I-42d AgAlS2(110) on P3121 BaZnO2(01-12) / ML-r²SCAN+rVV10 with HSE06 band edges / valence band offset of the film with respect to the substrate: 0.75 eV
zinc selenite (Pbca) / ML-r2SCAN meta-GGA / direction-averaged coefficient of linear thermal expansion (CLTE) at 300 K: 11.8 10⁻⁶/K
amorphous Si0.79La0.21O1.9 / ML-r²SCAN with HSE06's shift (remark: a learned potential made the glass; this method failed a lab check) / predicted Tauc gap: 6.58 eV
Cs4LiMgCo2F12 (Immm) / ML-HSE06 hybrid DFT / clamped-ion dielectric permittivity ε(∞): 2.35
NaLaMgTeO6 (P2_1) / ML-DD-r²SCANH with spin-orbit coupling / predicted bandgap energy: 6.52 eV
a-Al2O3/IrSr interface, interfacial oxygen 4.5 nm⁻² / ML-r2SCAN meta-GGA (remark: a learned potential made the glass) / unrelaxed work of separation: 2.19 J/m2
BaSrFeSe2Cl2O6 (Pnnm) / ML-r²SCAN+U (remark: without LO-TO splitting) / maximum zone-center phonon frequency (no LO-TO splitting): 817 cm⁻¹
ZrGeTe4 in bilayer form / ML-r²SCAN+rVV10 (remark: this method failed a lab check) / ideal work of separation: 0.347 J/m2
LiBaGa3N4 (P2/m) / ML-r2SCAN meta-GGA / electronic part of the relative permittivity at the r²SCAN level: 5.94
Mg3BeS4 (I-42m), interchange of one Mg atom and one S atom, charge: 0 / ML-r2SCAN meta-GGA / antisite pair formation energy (nearby sites): 7.97 eV
gallium monoxide (I4/mmm), F_O / ML-r²SCAN with HSE06 band edges (remark: further charges may be stable) / (0/1+) CTL above the VBM: 2.63 eV
CoRh3Mg4 (I4/mmm) / ML-r2SCAN meta-GGA / bulk modulus B_0: 118 GPa
MgBe2Te3 (Cmc2_1), at 300 K / ML-r²SCAN+rVV10 / isotopically pure lattice thermal conductivity: 18.7 W m-1 K-1
Cs7Y3CuF20 (C2/c) / ML-r2SCAN meta-GGA / formation energy: -3.33 eV/atom
AgMg2InSe4 (Cm), Ga_Mg / ML-r²SCAN+rVV10 with HSE06 band edges (remark: further charges may be stable) / (0/1+) CTL above the VBM: 1.08 eV
amorphous Ta0.57Ca0.43O1.855 / ML-r2SCAN meta-GGA (remark: a learned potential made the glass) / total dielectric constant (electronic + ionic): 15.7
rhombohedral MoS2(0001) grown on Zr3Si(110) / ML-r²SCAN+rVV10 (remark: this method failed a lab check) / work of separation W_sep: 2.27 J/m2
Ba16SrCa7As16 (P1) / ML-r²SCANh / clamped-ion dielectric permittivity ε(∞): 7.23
amorphous Si0.86Mg0.14O1.86 / ML-r2SCAN meta-GGA (remark: a learned potential made the glass) / per-atom formation energy: -2.90 eV/atom
Ta2AlC(0001) grown on CaZn2As2(0001) / ML-r²SCAN+rVV10 (remark: this method failed a lab check) / work of separation W_sep: 2.59 J/m2
ScGaO3 (R-3), Ga_Sc, in the growth that favours it most / ML-r²SCAN with HSE06 band edges (remark: further charges may be stable) / formation energy ΔE_f with the Fermi level at the center of the bandgap: 0.13 eV
MgAl2SiN4 (I-4), temperature: 300 / ML-r2SCAN meta-GGA / lattice contribution to the thermal conductivity at 300 K (directional average, single isotope per element, r2SCAN + BTE): 109 W m-1 K-1
SrV4O4(PO4)4 (P-1) / ML-r²SCAN+U / electron band mass: 5.8 m₀
Mg2CdS3 (P-3m1) / ML-r²SCAN+rVV10 / shear modulus of elasticity: 49.0 GPa